Machine-learning estimates, not calculations

- α-Al2O3, first-neighbour pair formed by an extra Li atom between lattice sites and substitutional B on the Al site: ML-estimated HSE06 fixed-charge binding energy for B_Al(-2) + Li_i(+1) → B_Al–Li_i(-1) 2.46 eV
- o-HfO2 (Pca21), complex of a missing Hf atom and an O atom at an interstitial site: surrogate HSE06 reaction energy gain for v_Hf(0) + O_i(0) → v_Hf–O_i(0) 2.22 eV
- beta-SiC, Au_Si-Ge_Si pair: ML-predicted HSE06 pair binding energy at total charge -1 -0.04 eV
- wurtzite gallium mononitride (P6₃mc), vanadium interstitial adjacent to a substitutional Mn impurity at the Ga site: ML-predicted HSE pairing energy for Mn_Ga′ + vanadiumᵢ•• -> (Mn_Ga-vanadiumᵢ)• (positive if bound) 1.88 eV